Output of a DFT surrogate for materials that may not exist.

Q: What does ML-r2SCAN meta-GGA give for Al(ZrO3)F [P21/c, #14] (remark: without LO-TO splitting)?
A: The maximum zone-center phonon frequency (no LO-TO splitting) is 822 cm^-1.

Task: estimate the ML-r2SCAN meta-GGA result for K3Y(BO3)2 [Pnnm, #58] (remark: without LO-TO splitting).
Answer: maximum zone-center phonon frequency (no LO-TO splitting) 1348 cm^-1

Q: What does ML-r2SCAN meta-GGA give for K3SrTi3H3F21 [I41/a, #88] (remark: without LO-TO splitting)?
A: The maximum zone-center phonon frequency (no LO-TO splitting) is 2796 cm^-1.

Q: What does ML-r2SCAN meta-GGA give for CuCa2GaS4 [I-42m, #121] (remark: without LO-TO splitting)?
A: The maximum zone-center phonon frequency (no LO-TO splitting) is 344 cm^-1.